Machine-learning estimates, not calculations

{"compound": "MgO", "space_group": "Fm-3m", "system": "B on Mg's site next to Sb on Mg's site", "method": "ML-HSE06 hybrid DFT", "binding energy (positive if they attract) (Fermi level at mid-gap) [eV]": 0.81}
{"compound": "c-silicon", "system": "lithium–cobalt complex (Li_i–Co_i)", "method": "ML-predicted HSE06 hybrid DFT", "binding energy (positive if they attract) (between neutral defects) [eV]": 0.27}
{"compound": "4H-SiC", "space_group": "P63mc", "system": "Al on Si's site next to interstitial Mn", "method": "ML-HSE06 hybrid DFT", "binding energy (positive if they attract) (Al_Si(-1) + Mn_i(+1) → Al_Si–Mn_i(0)) [eV]": 0.88}
{"compound": "monoclinic zirconium oxide", "space_group": "P21/c", "system": "vacancy–lanthanum complex (V_Zr–La_Zr)", "method": "estimated HSE06 hybrid DFT", "binding energy (positive if they attract) (La_Zr(-1) + v_Zr(-4) → La_Zr–v_Zr(-5)) [eV]": -0.16}
{"compound": "wurtzite AlN", "space_group": "P63mc", "system": "Y on Al's site next to interstitial Co", "method": "ML-predicted HSE06 hybrid DFT", "binding energy (positive if they attract) (Y_Al(0) + Co_i(0) → Y_Al–Co_i(0)) [eV]": 0.47}
{"compound": "sapphire (aluminium oxide)", "system": "copper–copper complex (Cu_i–Cu_i)", "method": "ML-predicted HSE06 hybrid DFT", "binding energy (positive if they attract) (Cu_i(+1) + Cu_i(+1) → Cu_i–Cu_i(+2)) [eV]": 0.05}
{"compound": "monoclinic ordered Hf0.5Zr0.5O2", "space_group": "Pc", "system": "fluorine–carbon complex (F_O–C_Zr), ordered alloy", "method": "ML-HSE06 hybrid DFT", "binding energy (positive if they attract) (C_Zr(-2) + F_O(+1) → C_Zr–F_O(-1)) [eV]": 1.01}
{"compound": "CuAu-I ordered InGaAs2", "space_group": "P-4m2", "system": "In on As's site next to Nb on In's site, an ordered alloy", "method": "ML-HSE06 hybrid DFT", "binding energy (positive if they attract) (In_As(-1) + Nb_In(+2) → In_As–Nb_In(+1)) [eV]": 1.23}
{"compound": "wurtzite GaN", "space_group": "P63mc", "system": "Na on Ga's site next to O on N's site", "method": "estimated HSE06 hybrid DFT", "binding energy (positive if they attract) (Na_Ga(0) + O_N(+1) → Na_Ga–O_N(+1)) [eV]": 1.04}
{"compound": "2H-molybdenum(IV) sulfide", "space_group": "P63/mmc", "system": "titanium–boron complex (Ti_Mo–B_Mo)", "method": "ML-HSE06 hybrid DFT", "binding energy (positive if they attract) (B_Mo(-1) + Ti_Mo(0) → B_Mo–Ti_Mo(-1)) [eV]": 0.56}
{"compound": "2H-WS2", "space_group": "P63/mmc", "system": "C on W's site next to Sn on W's site", "method": "surrogate HSE06 hybrid DFT", "binding energy (positive if they attract) (between neutral defects) [eV]": 0.55}
{"compound": "tetragonal strontium titanium oxide", "system": "carbon–gallium complex (C_i–Ga_Ti)", "method": "ML-HSE06 hybrid DFT", "binding energy (positive if they attract) (Ga_Ti(-1) + C_i(+2) → Ga_Ti–C_i(+1)) [eV]": 0.49}
{"compound": "alpha-quartz silicon dioxide", "space_group": "P3221", "system": "potassium–iron complex (K_i–Fe_Si)", "method": "ML-estimated HSE06 hybrid DFT", "binding energy (positive if they attract) (between neutral defects) [eV]": 6.53}
{"compound": "wurtzite zinc(II) oxide", "system": "vacancy–zirconium complex (V_O–Zr_Zn)", "method": "ML-HSE06 hybrid DFT", "binding energy (positive if they attract) (between neutral defects) [eV]": -0.3}
{"compound": "monoclinic InGaZnO4 (IGZO)", "space_group": "P2/m", "system": "vacancy–phosphorus complex (V_Ga–P_In), ordered alloy", "method": "surrogate HSE06 hybrid DFT", "binding energy (positive if they attract) (P_In(+2) + v_Ga(0) → P_In–v_Ga(+2)) [eV]": 0.62}
{"compound": "monoclinic gallia", "system": "lanthanum–bromine complex (La_Ga–Br_O)", "method": "surrogate HSE06 hybrid DFT", "binding energy (positive if they attract) (Br_O(+1) + La_Ga(+1) → Br_O–La_Ga(+2)) [eV]": -0.11}
{"compound": "m-hafnium dioxide", "system": "fluorine–copper complex (F_i–Cu_i)", "method": "estimated HSE06 hybrid DFT", "binding energy (positive if they attract) (Cu_i(+2) + F_i(0) → Cu_i–F_i(+2)) [eV]": 0.57}
{"compound": "diamond-cubic germanium", "system": "hydrogen–beryllium complex (H_i–Be_Ge)", "method": "estimated HSE06 hybrid DFT", "binding energy (positive if they attract) (Be_Ge(-2) + H_i(+1) → Be_Ge–H_i(-1)) [eV]": 1.12}
{"compound": "rutile stannic oxide", "space_group": "P42/mnm", "system": "antimony–carbon complex (Sb_Sn–C_O)", "method": "ML-HSE06 hybrid DFT", "binding energy (positive if they attract) (C_O(-1) + Sb_Sn(+1) → C_O–Sb_Sn(0)) [eV]": 0.91}
{"compound": "A-lanthanum(III) oxide", "system": "zirconium–sodium complex (Zr_La–Na_La)", "method": "estimated HSE06 hybrid DFT", "binding energy (positive if they attract) (Na_La(-2) + Zr_La(-1) → Na_La–Zr_La(-3)) [eV]": 0.09}
{"compound": "zircon-type hafnium orthosilicate", "system": "arsenic–aluminum complex (As_O–Al_Hf)", "method": "surrogate HSE06 hybrid DFT", "binding energy (positive if they attract) (between neutral defects) [eV]": 3.37}
{"compound": "argutite (germanium oxide)", "system": "lanthanum–hafnium complex (La_Ge–Hf_Ge)", "method": "estimated HSE06 hybrid DFT", "binding energy (positive if they attract) (Fermi level at the conduction band's bottom) [eV]": 0.13}
{"compound": "h-boron nitride", "system": "chromium–fluorine complex (Cr_i–F_N)", "method": "ML-HSE06 hybrid DFT", "binding energy (positive if they attract) (F_N(+2) + Cr_i(+1) → F_N–Cr_i(+3)) [eV]": -1.62}
{"compound": "alpha-stannous oxide", "space_group": "P4/nmm", "system": "silicon–hafnium complex (Si_Sn–Hf_Sn)", "method": "ML-predicted HSE06 hybrid DFT", "binding energy (positive if they attract) (Fermi level at the valence band's top) [eV]": 0.1}
{"compound": "cubic aluminum arsenide", "system": "chromium–niobium complex (Cr_i–Nb_Al)", "method": "surrogate HSE06 hybrid DFT", "binding energy (positive if they attract) (Nb_Al(0) + Cr_i(+1) → Nb_Al–Cr_i(+1)) [eV]": 0.65}
{"compound": "C-type scandium(III) oxide", "system": "carbon–carbon complex (C_Sc–C_Sc)", "method": "ML-predicted HSE06 hybrid DFT", "binding energy (positive if they attract) (C_Sc(+1) + C_Sc(+2) → C_Sc–C_Sc(+3)) [eV]": 1.4}
{"compound": "rhombohedral lanthanum aluminum oxide", "system": "hafnium–gallium complex (Hf_Al–Ga_Al)", "method": "ML-HSE06 hybrid DFT", "binding energy (positive if they attract) (Fermi level at the valence band's top) [eV]": -0.04}
{"compound": "Si2N2O", "space_group": "Cmc21", "system": "O on N's site next to Sr on Si's site", "method": "ML-predicted HSE06 hybrid DFT", "binding energy (positive if they attract) (O_N(+1) + Sr_Si(-2) → O_N–Sr_Si(-1)) [eV]": 3.56}
{"compound": "cubic Y2O3", "space_group": "Ia-3", "system": "Al on Y's site next to Sb on Y's site", "method": "estimated HSE06 hybrid DFT", "binding energy (positive if they attract) (Al_Y(0) + Sb_Y(+2) → Al_Y–Sb_Y(+2)) [eV]": 0.55}
{"compound": "fluorite calcium fluoride", "system": "fluorine–phosphorus complex (F_i–P_F)", "method": "ML-estimated HSE06 hybrid DFT", "binding energy (positive if they attract) (P_F(+4) + F_i(-1) → P_F–F_i(+3)) [eV]": 4.24}
{"compound": "rutile TiO2", "space_group": "P42/mnm", "system": "Sc on Ti's site next to interstitial Ni", "method": "ML-predicted HSE06 hybrid DFT", "binding energy (positive if they attract) (Sc_Ti(-1) + Ni_i(+1) → Sc_Ti–Ni_i(0)) [eV]": 0.17}
{"compound": "ZB indium(III) phosphide", "system": "carbon–beryllium complex (C_P–Be_In)", "method": "estimated HSE06 hybrid DFT", "binding energy (positive if they attract) (between neutral defects) [eV]": -0.19}